Surrogate-model predictions

Formula & Theory & Remark & W_sep [J m-2] \\
\hline
Pb(111) on a Li3PO4(010) (lithiophosphate structure) substrate & ML-estimated r²SCAN+rVV10 & this method failed a lab check: a work of adhesion's change between two substrates & 0.35 \\
P6/mmm YB2(10-11) on I41md NbP(101) & ML-estimated r²SCAN+rVV10 & - & 2.72 \\
tetragonal BaTiO3(210) on an orthorhombic InS(010) substrate & ML-estimated r²SCAN+rVV10 & - & 1.18 \\
orthorhombic SrSn(010) on a cubic Cu3Au(111) substrate & ML-estimated r²SCAN+rVV10 & - & 1.52 \\
cubic ScAl3(111) on a L12 ScRh3(110) substrate & ML-estimated r²SCAN+rVV10 & - & 4.47 \\
Fm-3m TbTe(100) on Immm V3B4(001) & ML-estimated r²SCAN+rVV10 & - & 2.34 \\
hcp Er(10-11) on a cubic HfRu(110) substrate & ML-estimated r²SCAN+rVV10 & - & 3.33 \\
PbFCl-type LaSF(001) on a rhombohedral KLaTe2(11-20) substrate & ML-estimated r²SCAN+rVV10 & - & 0.51 \\
Ti(0001) on Al-ended LiAlO2(101) (γ-LiAlO2 structure) & ML-estimated r²SCAN+rVV10 & this method failed a lab check: a work of adhesion's change between two substrates & 2.57 \\
P4/mbm Nb3Si2(110) on Fm-3m BaSe(100) & ML-estimated r²SCAN+rVV10 & this method failed a lab check: work of separation & 1.16 \\
Fm-3m ZrN(100) on Fm-3m NbC(100) & ML-estimated r²SCAN+rVV10 & - & 3.52 \\
cubic Nb3Ge(110) on a γ′-Cu3Al(100) substrate & ML-estimated r²SCAN+rVV10 & - & 3.54 \\
Pnma Sb2Se3(100) on P4mm PbTiO3(100) & ML-estimated r²SCAN+rVV10 & - & 0.42 \\
orthorhombic BaPbO3(121) on a cubic PbSe(110) substrate & ML-estimated r²SCAN+rVV10 & - & 1.05 \\
Cmcm ScSi(010) on R-3m YOF(0001) & ML-estimated r²SCAN+rVV10 & this method failed a lab check: work of separation & 0.68 \\
fcc Au(110) on a rhombohedral PdCoO2(01-12) substrate & ML-estimated r²SCAN+rVV10 & - & 1.59 \\
Pm-3m SrTl(110) on Pm-3m PrCd(110) & ML-estimated r²SCAN+rVV10 & - & 1.69 \\
MAX-phase Ti2AlN(0001) on a L12 VRh3(110) substrate & ML-estimated r²SCAN+rVV10 & - & 5.46 \\
Fm-3m Rh(110) on P6/mmm TaB2(0001) & ML-estimated r²SCAN+rVV10 & - & 6.06 \\
hexagonal LaCu2(10-11) on a tetragonal TaMoN(001) substrate & ML-estimated r²SCAN+rVV10 & - & 1.74 \\
cubic V3Sb(110) on a cubic Cu3NbSe4(110) substrate & ML-estimated r²SCAN+rVV10 & this method failed a lab check: work of separation & 2.96 \\
hexagonal PtSb(10-10) on a rock-salt ThP(100) substrate & ML-estimated r²SCAN+rVV10 & - & 1.33 \\
Fm-3m Al(111) on P4/mmm NbRu(110) & ML-estimated r²SCAN+rVV10 & - & 3.93 \\
α-SnWO4(010) on a hexagonal MoSe2(0001) substrate & ML-estimated r²SCAN+rVV10 & - & 0.21 \\
fcc Ag(110) on a tetragonal Cu2HgSiTe4(110) substrate & ML-estimated r²SCAN+rVV10 & this method failed a lab check: work of separation & 1.24 \\
Pm-3n Nb3Ge(111) on Pm-3m MgAu(111) & ML-estimated r²SCAN+rVV10 & - & 2.75 \\
tetragonal BaTiO3(110) on a rhombohedral AgScO2(0001) substrate & ML-estimated r²SCAN+rVV10 & - & 1.3 \\
cubic Ag2O(110) on a cubic BAs(110) substrate & ML-estimated r²SCAN+rVV10 & - & 1.98 \\
hexagonal ZrB2(10-11) on a TiSi2(001) (Fddd) substrate & ML-estimated r²SCAN+rVV10 & - & 3.23 \\
hexagonal Hf5Si3(0001) on an orthorhombic PbBr2(001) substrate & ML-estimated r²SCAN+rVV10 & this method failed a lab check: work of separation & 1.79 \\
R-3m NaTmS2(0001) on I4/mmm Sr2TiO4(001) & ML-estimated r²SCAN+rVV10 & - & 0.65 \\
Pnma TiSi(210) on R-3m RbHoS2(0001) & ML-estimated r²SCAN+rVV10 & this method failed a lab check: work of separation & 0.28 \\